Compound, Space group, Case, Theory, Remark, (0/+) donor level above the valence band [eV]
Ga2TeSe2, I41md, point defect Bi_Te, ML-r²SCAN+rVV10 with HSE06 band edges, further charges may be stable, 0.44
Cu2ZnGeSe4 (copper zinc germanium selenide), I-42m, point defect Cr_Zn, ML-hybrid DFT (HSE06), further charges may be stable, 0.15
NbRe5Te8, P1, Au on Re's site, ML-hybrid DFT (HSE06), further charges may be stable, 0.23
Na2CaMn2V2SiO12, I41/acd, point defect O_i, ML-hybrid DFT (HSE06), further charges may be stable, 0.79
KYTe2, R-3m, point defect K_i, ML-DD-RSH-CAM, further charges may be stable, 2.35
LaSb3S6, P21/m, Sb on S's site, ML-DD-RSH-CAM, further charges may be stable, 0.65
ScSi3N5, Pbca, Sc on Si's site, ML-hybrid DFT (HSE06), further charges may be stable, 0.40
kesterite-type copper cadmium tin sulfide, -, point defect Sb_Sn, ML-hybrid DFT (HSE06), further charges may be stable, 0.71
InN, Pnnm, interstitial In, ML-r²SCAN with HSE06 band edges, further charges may be stable, 0.75
RbZnP, P4/nmm, point defect Rb_i, ML-hybrid DFT (HSE06), further charges may be stable, 1.48
HfP2Se7, Fdd2, Br on Se's site, ML-hybrid DFT (HSE06), further charges may be stable, 1.17
SiC, F-43m, B on C's site, ML-DFT (r2SCAN), further charges may be stable, 0.24